Surrogate-model predictions.

ML-r²SCAN predicts that Y2Sc3Ni13Sn9 (P-4m2, #115) has a plasma frequency of 3.01 eV.
ML-r²SCAN predicts that IrIn2Au (R-3m, #166) has a plasma frequency of 6.12 eV.
ML-r²SCAN gives Pd7Cu4Au (P-3m1) a plasma frequency of 5.43 eV.
ML-r²SCAN gives Zr2Rh3Ir3 (Pm, #6) a plasma frequency of 5.12 eV.
ML-r²SCAN, from the Fermi surface predicts that Ta4Co8Ga3Ru (Pm-3m, #221) has a mean plasma frequency of 2.93 eV.
ML-r²SCAN gives Y5Sc4In4 (I4/m, #87) a plasma frequency of 1.59 eV.
ML-r²SCAN gives BaPdAuIn (R3m) a plasma frequency of 5.16 eV.
ML-r²SCAN gives Ca8Hf6Zn3Ag (R3m) a plasma frequency of 1.81 eV.
ML-r²SCAN gives anti-ThCr2Si2-type La2BiO2 a plasma frequency of 4.16 eV.
ML-r²SCAN gives HoNiSi2 (Immm, #71) a plasma frequency of 3.93 eV.
ML-r²SCAN predicts that Ba3HfMn4Cd12Ge12 (Fmm2, #42) has a plasma frequency of 1.95 eV.
ML-r²SCAN gives Au2CoGa2 (I4_1/amd, #141) a plasma frequency of 4.17 eV.